# Surrogate-model predictions for possibly hypothetical materials

With ML-r2SCAN+rVV10 with HSE06 band edges, we obtain for lead selenide (100) grown on hafnium triselenide (001) a VBO (PbSe − HfSe<sub>3</sub>) of 0.86 eV.
Calculations on Ia-3 La2O3(110) on P-3m1 SrMg2Bi2(0001), fit 2 with ML-r2SCAN+rVV10 with HSE06 band edges yield a VBO (La<sub>2</sub>O<sub>3</sub> − SrMg<sub>2</sub>Bi<sub>2</sub>) of -3.86 eV.
Calculations on silver thiophosphate (010) grown on zinc metatitanate (10-14) with ML-r2SCAN+rVV10 with HSE06 band edges yield a VBO (Ag<sub>3</sub>PS<sub>4</sub> − ZnTiO<sub>3</sub>) of 2.06 eV.
Calculations on manganese phosphorus trisulfide (001) grown on iron diselenide (001) with ML-r2SCAN+rVV10 with HSE06 band edges yield a VBO (MnPS<sub>3</sub> − FeSe<sub>2</sub>) of -1.33 eV.